Estimates only: a machine-learned model predicted what each named method would give, and no value below is a calculation or measurement. Some random noise has been added.

For the dopant segregation energy (positive if the dopant prefers the semiconductor interior to every interface site) of the Zn_Si substitutional defect placed at the amorphous Ta0.7La0.3O2.2-on-Si(001) interface (remark: an idealized interface; a learned potential made the glass), surrogate r2SCAN yields 0.2 eV.
With exchange and correlation described by surrogate r2SCAN, the segregation energy (final minus initial energy as the dopant leaves the semiconductor interior for the best interface site) for the P_Si substitutional defect at the buried interface of Ti3Pd5 (relaxed from COD 1522190)-covered Si(110) (remark: an idealized interface) is -1.1 eV.
Within surrogate r2SCAN, the best-site segregation energy (interface minus semiconductor interior) for Se occupying one Si site at the plane of contact between Ti2Cu3 (relaxed from COD 1525232) and Si(001) (remark: an idealized interface) comes to about -2.0 eV.
At the surrogate r2SCAN level, the segregation energy (minimum dopant energy over interface sites minus its energy within the semiconductor) for interstitial Zr at the junction of TiAl (L10) and Si(111) (remark: an idealized interface) is -2.6 eV.
Using surrogate r2SCAN, we find that the interface segregation energy (referenced to the dopant inside the semiconductor, negative if the best interface site attracts it) for Ga at a site normally held by Ge at the buried interface of amorphous Ga2O3-covered Ge(001) (remark: an idealized interface; a learned potential made the glass) is -0.3 eV.
We consider one B atom in an interstitial position at the interface that Ge(111) forms with Zr3Si2 (remark: an idealized interface), for which the surrogate r2SCAN interfacial dopant segregation energy is -3.5 eV.
Result for Zn at a site normally held by Si where Na meets SiGe(001) (remark: an idealized interface), surrogate r2SCAN level, bulk-to-interface segregation energy: -0.5 eV.
For a system consisting of interstitial Nb at an interface site in the amorphous Si0.7Ge0.3O2/Si(001) stack (remark: an idealized interface; a learned potential made the glass), the surrogate r2SCAN best-site segregation energy is about -3.6 eV.
Q: What is the surrogate r2SCAN energy of segregation (dopant at the optimal interface site minus dopant in the semiconductor) for an extra Zr atom between lattice sites in the interfacial region of PtGe/Si(111) (remark: an idealized interface)? A: -2.5 eV.
The minimum segregation energy (interface minus semiconductor interior, at the most favourable site) that surrogate r2SCAN assigns to Ca5Ge3 (relaxed from COD 1525750) on Si(001) with an extra Pd atom between lattice sites at the interface (remark: an idealized interface) is -1.42 eV.
Estimated solute segregation energy (energy with the dopant at its preferred interface site less that with it in the semiconductor) for an interstitial F atom at an interface site in the TiAl3/Si(111) stack (remark: an idealized interface) (surrogate r2SCAN): -2.0 eV.
Next is In substituting for Si at the interface between Cu and Si(111) (remark: an idealized interface), where surrogate r2SCAN puts the best-site segregation energy (interface minus semiconductor interior) at about -0.8 eV.
In the surrogate r2SCAN description of substitutional B on the Si site in the interfacial region of amorphous Ta0.6Si0.4O2.3/Si(001) (remark: an idealized interface; a learned potential made the glass), the dopant segregation energy is about -0.4 eV.
